Estimates for ideal, clean interfaces

Fm-3m Pb(100)/Im-3m Cs(100) by estimated r2SCAN+rVV10 => work of separation 0.53 J/m²